# Output of a DFT surrogate for materials that may not exist (not calculations)

When rubidium hexafluorohafnate (P-3m1, trigonal) is calculated with ML-r²SCAN0, the static dielectric constant is 7.